Predictions of a model fitted to DFT for possibly hypothetical materials (not simulated directly).

ML-r2SCAN+rVV10 run on GeSe monolayer in contact with Pt(111) finished: unrelaxed interfacial cleavage energy = 2.17 J m-2
ML-r2SCAN+rVV10 with HSE06 band edges run on PtS2 monolayer in contact with HfTe2 (remark: this method failed a lab check) finished: Ec − EF at the interface = 0.68 eV
ML-r2SCAN with HSE06 band edges run on In2Ca3Si3O12 garnet, Zn(In) defect (remark: further charges may be stable) finished: E(0/-) - E_VBM = 1.68 eV
ML-r2SCAN meta-GGA run on Zr solute in Ag at 850 K finished: segregation free energy at grain boundaries (ΔF_seg) = -0.13 eV
ML-r2SCAN+U run on Co16Si7GeO32 (Imma) (remark: without LO-TO splitting) finished: maximum zone-center phonon frequency (no LO-TO splitting) = 957 1/cm
ML-HSE06 with spin–orbit coupling run on In0.625Al0.375As/Al0.25Ga0.75As0.125Sb0.875, (001) orientation, at the in-plane lattice constant of Si (remark: this method failed a lab check) finished: Ev(In0.625Al0.375As) - Ev(Al0.25Ga0.75As0.125Sb0.875) = -0.91 eV
ML-r2SCAN meta-GGA run on HfOs/ZnO(000-1) Schottky junction finished: energy per unit interface area = -1.53 J m-2
ML-r2SCAN+U run on monoclinic In2BeSiO6 (P2_1/c) finished: G-modulus = 96 GPa
ML-r2SCAN+rVV10 with HSE06 band edges run on GaSe monolayer in contact with ZrSiSe (remark: this method failed a lab check) finished: Ec − EF at the interface = 1.60 eV
ML-r2SCAN with HSE06 band edges run on Pt2Ge/SiGe(001) Schottky junction (remark: this method failed a lab check) finished: Ec − EF at the interface = 0.83 eV
ML-r2SCAN meta-GGA run on Sr0.58Al0.42OxNy glass (N/(N+O) = 0.17) (remark: a learned potential made the glass) finished: formation energy per atom (ΔEf) = -2.69 eV/atom
ML-r2SCAN+rVV10 run on tetragonal Rb2KCsTe2 (P4mm) finished: ΔHf = -1.20 eV/atom
ML-r2SCAN meta-GGA run on orthorhombic Ni8La2As (Amm2) finished: ΔHf = -0.37 eV/atom
ML-r2SCAN+rVV10 with HSE06 band edges run on NbP(001)/B(01-12) interface, fit 2 (remark: this method failed a lab check) finished: Ec − EF at the interface = 1.32 eV
ML-r2SCAN meta-GGA run on cubic Ag4Rb3F12 (Im-3m) finished: plasma energy = 2.75 eV
ML-HSE06 hybrid DFT run on monoclinic RaTiP2O8 (C2/c) finished: predicted energy gap = 4.48 eV